Approximate values from a learned model for real and hypothetical materials:

## Ca2MgAu6 in P-3m1
ML-DFT (r2SCAN) results
states at the Fermi level: 0.34 per eV per atom